formula  space group  theory  birefringence
SrZnBeAl2N4  P2/m  ML-HSE06, of the electrons alone, at long wavelengths  0.070
orthorhombic Li5Ca6Mg4H5O15  Amm2  ML-HSE06  0.019